ML-r²SCAN predicts that Zr$_{3}$Ni$_{6}$Al$_{2}$ (Im$\bar{3}$m) has a mean imaginary part of the interband dielectric function from 800 to 2500 nm of 47.7. ML-r²SCAN predicts that Sr$_{3}$La$_{5}$Ga$_{2}$Pt$_{8}$ (Cm) has a B of 71 GPa. ML-r²SCAN predicts that Sc$_{6}$CuY$_{2}$ (P$\bar{6}$2m) has an ε$_{2}$^inter(2 eV) of 16.8. ML-r²SCAN gives CoZr$_{32}$S$_{31}$ (P2$_{1}$/m) an atomisation energy per atom of 6.04 eV/atom. ML-r2SCAN+rVV10 gives Sr$_{2}$Ca$_{2}$SnSbN (I4mm) an ε$_{2}$^inter(5 eV) of 7.07. ML-r2SCAN+U+rVV10 gives MnW$_{2}$O$_{8}$ (P$\bar{1}$) (temp. 300 K) a 4ph percentage of the scattering rate of heat-carrying modes of 5.17. ML-r2SCAN, against HSE06's band edges predicts that B on Si's site in Si (Fd-3m) has a distance of the deepest charge transition level from the closer band edge of 0.148 eV. ML-r2SCAN+rVV10 predicts that I4/mcm cobalt distannide (110) on a R3m Sb$_{2}$TeSe$_{2}$ (0001) substrate has a shortest film–substrate distance of 2.79 Å. ML-r2SCAN+rVV10 gives ErTeI (P2$_{1}$/c) (temp. 300 K) a median group velocity of heat-carrying phonons of 1.29 km/s. ML-r2SCAN+rVV10 predicts that Sc$_{7}$CdGa$_{7}$Bi$_{14}$As$_{2}$ (P6/mmm) has a spectral reflectance R(λ) at 550 nm of 59.7 %. ML-HSE06 gives Y3TlBi2SO9 (P1) an estimated electronic band gap E$_{g}$ with SOC included of 2.78 eV. ML-r²SCAN predicts that Ta$_{3}$CBi (Cmcm) has a smallest eigenvalue of the unscreened plasma frequency tensor of 2.81 eV. ML-r²SCAN predicts that AlHf3Zr4N8 (R-3m) has an optical dielectric constant (imaginary part, 633 nm) of 3.9. ML-r²SCAN gives Na2AlGaGeO5 (P-1) a Poisson coefficient of 0.251. ML-r²SCAN gives KGa$_{5}$Se$_{8}$ (P$\bar{4}$2m) a strongest IR peak position of 217 1/cm. ML-r2SCAN+U predicts that CaNi$_{2}$AsO$_{4}$ (C2) has a splitting between the top valence band and the next same-spin band of 0.476 eV.